Machine-learning estimates, not calculations

surrogate r2SCAN gives phosphorus interstitial migration in 3C-SiC (q = -1) a migration barrier of 1.59 eV.
ML-predicted HSE06 gives Cd on Hf's site next to Y on Hf's site in monoclinic HfO2 (P21/c) (remark: shallow levels aren't counted) a charge-state transition level (-3/-1) referenced to the VBM of 1.54 eV.
ML-predicted HSE06 gives the Y_Al–Br_O center in θ-Al2O3 (remark: shallow levels aren't counted) a charge-state transition level (+2/+3) referenced to the VBM of 0.28 eV.